# Machine-learning estimates for materials that may not exist (not calculations)

crystal  symmetry  functional  spectral reflectance R(λ) at 450 nm [%]
tetragonal Sc5Mg4Sr  P4/mmm, No. 123  ML-DFT (r2SCAN)  54.8
tetragonal Al2PtTaCa  P4/nmm, No. 129  ML-DFT (r2SCAN)  55.1
cubic W6Ag5In2Cr3  F-43m, No. 216  ML-DFT (r2SCAN)  55.6
hexagonal Ga3ZnMg10Ca2  P6_222, No. 180  ML-DFT (r2SCAN)  74.4
monoclinic Pd16Cu8V3La6  C2/m, No. 12  ML-DFT (r2SCAN)  52.4
Sc4TlPt  P4/mmm  ML-DFT (r2SCAN)  43.1
rhombohedral Rh17Nb12Mg3Ho2  R-3m, No. 166  ML-DFT (r2SCAN)  55.7
trigonal NbHfCAs  P-3m1, No. 164  ML-DFT (r2SCAN)  43.9
orthorhombic Mn4VNb  Pmmm, No. 47  ML-DFT (r2SCAN)  53.9
tetragonal IrZn2Mg3  P4/mmm, No. 123  ML-DFT (r2SCAN)  69.1
monoclinic Au2Rh2IrCuTa2  Cm, No. 8  ML-DFT (r2SCAN)  54.0
tetragonal Au3Cu2  I4/mmm, No. 139  ML-DFT (r2SCAN)  51.2